* Ca2In2O5 (space group No. 69), In vacancy, at the allowed chemical potentials that minimize its formation energy: ML-r²SCAN with HSE06 band edges (remark: further charges may be stable) formation energy E_f of the defect with charge 0 for a Fermi level at the top of the valence band 3.97 eV
* Ga3AlN4 (space group No. 8), C on the N site, at the allowed chemical potentials that minimize its formation energy: ML-r²SCAN with HSE06 band edges (remark: further charges may be stable) formation energy E_f of the defect with charge 0 for a Fermi level at the top of the valence band 2.70 eV
* AgCu2PSe4 (space group No. 121), Mg on the Cu site, at the allowed chemical potentials that minimize its formation energy: ML-r²SCAN with HSE06 band edges (remark: further charges may be stable) formation energy E_f of the defect with charge 0 for a Fermi level at the top of the valence band 1.62 eV
* CaBi2HfO6 (space group No. 146), Nb on the Hf site, at the allowed chemical potentials that minimize its formation energy: ML-r²SCAN with HSE06 band edges (remark: further charges may be stable) formation energy E_f of the defect with charge 0 for a Fermi level at the top of the valence band 1.78 eV